Surrogate-model predictions

| Compound | Symmetry | Case | Theory | Result |
|---|---|---|---|---|
| 4H-SiC | - | silicon in place of one carbon atom beside nickel in place of one silicon atom | surrogate HSE06 | pair binding energy at total charge -2 0.47 eV |
| θ-Al2O3 | - | complex of the C_O substitutional defect and Be substituting for Al at nearest-neighbour separation | ML-HSE06 | binding energy (attraction positive) for Be_Al(-1) + C_O(-1) → Be_Al–C_O(-2) -0.89 eV |
| monoclinic HfO2 | P21/c | In on the Hf site next to interstitial Be | surrogate HSE06 | binding energy in the neutral charge state 3.81 eV |
| α-quartz SiO2 | - | C replacing an O atom paired with an extra, interstitial O atom | ML-estimated HSE06 | binding energy for E_F pinned at the valence band's top 4.05 eV |
| bixbyite In2O3 | Ia-3 | Mg-on-In substitution next to the Mn_In substitutional defect | ML-HSE06 | binding energy (attraction positive) for Mg_In(0) + Mn_In(+1) → Mg_In–Mn_In(+1) 0.71 eV |
| zircon-type ZrSiO4 | - | nearest-neighbour configuration of W at a site normally held by Zr and the Be_Zr substitutional defect | surrogate HSE06 | pair binding energy (Be_Zr(-2) + W_Zr(-1) → Be_Zr–W_Zr(-3)) -0.34 eV |
| wurtzite AlN | P63mc | substitutional W on the Al site as a nearest neighbour of one Mo atom in place of a host Al atom | ML-HSE06 | association energy for Mo_Al(0) + W_Al(0) → Mo_Al–W_Al(0) 0.9 eV |
| β-Ga2O3 | - | Ba on the Ga sublattice with Zn substituting for Ga as its nearest neighbour | estimated HSE06 | stabilization energy of the pair in Ba_Ga(-1) + Zn_Ga(-1) → Ba_Ga–Zn_Ga(-2) -0.27 eV |
| diamond cubic Si | Fd-3m | Cl on Si's site next to interstitial H | ML-HSE06 | binding energy at E_F = mid-gap 1.94 eV |
| ZB InP | - | one Si atom in place of a host In atom adjacent to the W_In substitutional defect | ML-predicted HSE06 | binding energy of the +2 complex -0.18 eV |
| cubic Sc2O3 | - | Ca on Sc's site next to interstitial Li | ML-estimated HSE06 | neutral binding energy 5.24 eV |
| C | Fd-3m | O on C's site next to interstitial vanadium (V, which isn't a vacancy) | estimated HSE06 hybrid DFT | complex binding energy for O(C)^+1 + vanadium(i)^+1 -> (O(C)-vanadium(i))^+2 (positive if bound) 2.39 eV |
| 2H-WSe2 | - | complex of In substituting for W and a P_Se substitution | ML-HSE06 | binding energy (positive if they attract) (In_W(-2) + P_Se(-1) → In_W–P_Se(-3)) -0.95 eV |
| hexagonal GaN | - | interstitial iron beside a niobium atom occupying a gallium site | ML-estimated HSE06 | fixed-charge binding energy for Nb_Ga(+2) + Fe_i(+2) → Nb_Ga–Fe_i(+4) -1.53 eV |
| zinc-blende GaP | F-43m | Cd on Ga's site next to interstitial Cl | surrogate HSE06 | binding energy (positive if they attract) (between neutral defects) 1.71 eV |
| crystalline InGaZnO4, with Ga and Zn ordered in rows | - | first-neighbour pair formed by substitutional B on the In site and Sr occupying one Zn site | ML-predicted HSE06 | reaction energy gain for B_In(+1) + Sr_Zn(+1) → B_In–Sr_Zn(+2) 0.8 eV |
| β-Si3N4 | - | C on the N sublattice in the first coordination shell of the Cr_i defect | surrogate HSE06 | binding energy (positive if they attract) (C_N(0) + Cr_i(+1) → C_N–Cr_i(+1)) 1.97 eV |
| Hf0.5Zr0.5O2 in hafnia's polar orthorhombic form, with Hf and Zr in alternate (001) planes | - | Ti_Hf substitutional defect and interstitial Mn side by side | ML-HSE06 | binding energy of the complex formed via Ti_Hf(0) + Mn_i(+1) → Ti_Hf–Mn_i(+1) 0.7 eV |
| zinc-blende GaSb | F-43m | single Si atom replacing Ga immediately neighbouring Ti substituting for Ga | surrogate HSE06 | binding energy evaluated at the conduction band's bottom -0.18 eV |
| h-BN | P63/mmc | H interstitial and the Ti_B substitutional defect on neighbouring sites | estimated HSE06 | charge-conserving binding energy for Ti_B(+1) + H_i(-1) → Ti_B–H_i(0) 2.98 eV |
| wurtzite ZnO | - | Al_Zn-Cl_i pair | ML-estimated HSE06 | binding energy of the neutral pair -0.62 eV |
| rutile GeO2 | - | Cd on Ge's site next to Sb on Ge's site | ML-predicted HSE06 | binding energy (positive if they attract) (between neutral defects) 3.48 eV |
| cuprite Cu2O | - | F on the O sublattice paired with F occupying one O site at nearest-neighbour distance | surrogate HSE06 | binding energy (positive if they attract) (between neutral defects) 0.51 eV |
| germanium | - | Bi at a site normally held by Ge as a nearest neighbour of Au at a site normally held by Ge | ML-HSE06 | binding energy of the complex formed via Au_Ge(-2) + Bi_Ge(+1) → Au_Ge–Bi_Ge(-1) 0.83 eV |
| monoclinic ZrO2 | - | O atom at an interstitial site beside Se replacing an O atom | ML-estimated HSE06 | binding energy at E_F = the host's own trapped hole's level 0.47 eV |
| zinc-blende SiGe | F-43m | O on Si's site next to interstitial Be, an ordered alloy | ML-estimated HSE06 | binding energy of the neutral pair 1.74 eV |
| cubic GaAs | - | substitutional Sn on the Ga sublattice paired with interstitial As | estimated HSE06 | binding energy in the neutral charge state 0.91 eV |